{"compound": "P41212 MgAs4(100) on I-4 Cu2ZnSnS4(001), fit 3", "method": "ML-r2SCAN+rVV10 with HSE06 band edges", "hole barrier from the film into the substrate [eV]": 0.2}
{"compound": "SrNb2Ni2As2O11", "space_group": "#14", "method": "ML-r2SCAN", "ε_inf": 4.5}
{"compound": "a-As0.28Sb0.16Te0.08S0.48", "method": "ML-r2SCAN+rVV10", "remark": "a learned potential made the glass", "energy of formation ΔE_f [eV/atom]": -0.1}
{"compound": "Yb5Ge3", "space_group": "#193", "method": "ML-LDA", "bulk modulus B [GPa]": 58}
{"compound": "Cu2ZnGeSe4", "space_group": "#121", "system": "neutral Ge vacancy, at the Ge-rich extreme", "method": "ML-r2SCAN", "E_form [eV]": 2.4}
{"compound": "LaPd4In3", "space_group": "R-3m", "system": "(10-14) surface", "method": "ML-r2SCAN", "workfunction [eV]": 3.8}
{"compound": "Mo2Pt3Zn", "space_group": "#123", "method": "ML-r2SCAN", "formation enthalpy [eV/atom]": -0.4}
{"compound": "HfMnO4", "space_group": "#42", "method": "ML-r2SCAN", "formation enthalpy [eV/atom]": -2.8}
{"compound": "ZnSnAsP", "space_group": "#9", "method": "ML-r2SCANh", "total (electronic + ionic) dielectric constant": 13}
{"compound": "Mn2SnGeO8", "space_group": "#86", "method": "ML-r2SCAN, without spin-orbit coupling, over all directions", "m_e* [m₀]": 1.7}
{"compound": "a-SiAlTiOxNy (Si:Al:Ti = 63:29:8, O:N = 94:6)", "method": "an ML model of a learned potential", "volumetric mass density [g/cm³]": 2.4}
{"compound": "YPtNi", "space_group": "#74", "method": "ML-r2SCAN, quasi-harmonic to first order", "r2SCAN-calculated average linear thermal expansivity at T = 300 K [ppm/K]": 11}